| Compound | Functional | Remark | Valence offset (film less substrate) [eV] |
|---|---|---|---|
| P-4m2 AlInP2(100) [zincblende (110)] on P4/mmm K2PtCl4(001) | ML-r2SCAN+rVV10 with HSE06 band edges | - | -0.4 |
| HgCdTe2(001) [P-4m2] [zincblende (100)] on terbium nitride (100) [Fm-3m], coincidence cell 2 | ML-r2SCAN+rVV10 with HSE06 band edges | 4f levels left out | -0.1 |
| P42/mnm CoF2(100) on Immm CsO(011) | ML-r2SCAN+rVV10 with HSE06 band edges | - | -3.1 |
| barium telluride (100) [Fm-3m] on hafnium trisulfide (001) [P2_1/m] | ML-r2SCAN+rVV10 with HSE06 band edges | - | 1.7 |
| cesium fluoride (110) [Fm-3m] on silica(10-11) [P3_221], coincidence cell 2 | ML-r2SCAN+rVV10 with HSE06 band edges | - | 2.1 |
| Cmce BaSiN2(010) on I-43m Ca4Al6O13(100) | ML-r2SCAN+rVV10 with HSE06 band edges | - | 3.4 |
| KSnAs(10-10) [P6_3mc] on silica(10-10) [P3_221] | ML-r2SCAN+rVV10 with HSE06 band edges | - | 5.2 |
| Fm-3m K2SnCl6(111) on R-3m RbHoSe2(0001) | ML-r2SCAN+rVV10 with HSE06 band edges | 4f levels left out | -3.3 |